Surrogate-model predictions

When a HfPdSn (100) [F-43m]/KHgF3 (100) [Pm-3m] junction is calculated with ML-r²SCAN+rVV10, the work of separation (WoS) is 3.5 J/m2.
We ran ML-r²SCAN+rVV10 on I4/mmm Th2N2Te(103) on Fd-3m CoAl2O4(110) and found that its work of separation (WoS) is 1.6 J/m2.
We ran ML-r²SCAN+rVV10 on a W (100) [Im-3m]/BaNiF6 (10-10) [R-3m] junction (remark: this method failed a lab check: work of separation) and found that its work of separation (WoS) is 3.2 J/m2.
We ran ML-r²SCAN+rVV10 on a SrHg (100) [Pm-3m]/MgSc2S4 (100) [Fd-3m] junction (remark: this method failed a lab check: work of separation) and found that its work of separation (WoS) is 1.4 J/m2.
We ran ML-r²SCAN+rVV10 on a Pt3Si (110) [C2/m]/FeRh (100) [Pm-3m] junction and found that its work of separation (WoS) is 4.3 J/m2.
When a NdTe (100) [Fm-3m]/Ti3InN (110) [Pm-3m] junction is calculated with ML-r²SCAN+rVV10, the work of separation (WoS) is 2.1 J/m2.
When a Nb2Se3 (10-1) [P21/m]/RuGe (100) [P213] junction is calculated with ML-r²SCAN+rVV10 (remark: this method failed a lab check: work of separation), the work of separation (WoS) is 1.2 J/m2.
When a CaPtO3 (010) [Cmcm]/RuAs2 (010) [Pnnm] junction is calculated with ML-r²SCAN+rVV10, the work of separation (WoS) is 1.1 J/m2.
When Im-3m Li(110) on Pm-3m LaPb3(100) is calculated with ML-r²SCAN+rVV10, the work of separation (WoS) is 1.4 J/m2.
When a CoO (100) [Fm-3m]/SiC (100) [F-43m] junction is calculated with ML-r²SCAN+rVV10, the work of separation (WoS) is 2.3 J/m2.
When Fm-3m TaN(100) on Pm-3m Ba3SnO(110) is calculated with ML-r²SCAN+rVV10, the work of separation (WoS) is 0.7 J/m2.
We ran ML-r²SCAN+rVV10 on P4/mmm CuAu(101) on I4/mmm La2BiO2(101) and found that its work of separation (WoS) is 1.4 J/m2.